Surrogate-model predictions for materials that may not exist (not simulated directly).

When Sc3AgAl3Sn2 in #12 is calculated with ML-r²SCAN, the bulk modulus B is 85 GPa.
We ran ML-r²SCAN on Mn5GaIr3Ru18C in #200 and found that its bulk modulus B is 263 GPa.